None of the values below was calculated or measured; each is a machine-learned estimate of what the named method would yield. Some random noise has been added.

For reference, the ML-HSE06 neutral-state binding energy for a single H interstitial as a nearest neighbour of the Ba-on-Si substitution in Si (Fd-3m) is 1.9 eV.
Method: ML-HSE06; property: pair binding strength (energy by which the neutral pair lies below its separate neutral constituents); structure: a pair of adjacent defects in SiGe (F-43m) comprising the Ni_i defect and O at a site normally held by Ge; value: 1.9 eV.
Applied to Si (Fd-3m) containing an extra vanadium atom between lattice sites attached to a monovacancy with four S substituted in its first shell, ML-HSE06 gives the neutral-interstitial binding energy as 0.8 eV.
For the first-neighbour pair formed by the Ti interstitial and a single Ta atom replacing Ge in germanium, the binding energy (drop in energy from two distant neutral defects to one neutral pair) at the ML-HSE06 level of theory is about 1.7 eV.
Here the defect binding energy (pair and separate parts all uncharged, positive means bound) for a pair of adjacent defects in SiGe, ordered as zinc blende (the real alloy is random) comprising substitutional Be on the Ge site and the Ba-on-Ge substitution is given by ML-HSE06 as 1.3 eV.
Checked the ML-HSE06 defect-pair binding energy (all species neutral, positive for attraction) for Sc at an interstitial site adjacent to one Sb atom in place of a host Ge atom in SiGe and got 0.6 eV.
The value we adopt for the ML-HSE06 pair dissociation energy (energy needed to split the neutral pair into isolated neutral defects) of Bi at a site normally held by Ge and a single Cu interstitial side by side in SiGe, ordered as zinc blende (the real alloy is random) is 0.0 eV.
The predicted association energy (energy released on pairing, with all species neutral) for interstitial Cu directly beside the W interstitial in silicon, using ML-HSE06, is 0.5 eV.
If you need the defect binding energy (pair and separate parts all uncharged, positive means bound) for the first-neighbour pair formed by the Zn_i defect and substitutional S on the Ge site in germanium, ML-HSE06 gives 1.82 eV.
For silicon with a substitutional Al atom sitting right next to substitutional Sc (remark: all defects neutral), we find the ML-HSE06 defect-pair binding energy to be 1.0 eV.
For O at an interstitial site directly beside substitutional Re in silicon, the ML-HSE06 pair dissociation energy (energy needed to split the neutral pair into isolated neutral defects) is 0.4 eV.
Note on Ge containing a single Mn interstitial attached to a complex of one vacancy and three P on adjoining lattice sites (remark: all defects neutral): interstitial trapping energy with ML-HSE06 is 4.0 eV.
Applied to a defect pair in germanium with one vanadium atom in place of a host Ge atom next to the Fe-on-Ge substitution, ML-HSE06 gives the pair dissociation energy (energy needed to split the neutral pair into isolated neutral defects) as 3.1 eV.
